Approximate values from a learned model for materials that may not exist (not first-principles results)

Calculations on the (3 1 0) facet of ScCu<sub>2</sub>Si (Cmcm) with ML-DFT (r2SCAN) yield a r²SCAN ΔE<sub>ads</sub>(S) of -2.60 eV.
Calculations on the (0001) surface of TiNbC2 (R-3m) with ML-RPBE yield a hydrogen adsorption energy calculated with the RPBE functional of -0.73 eV.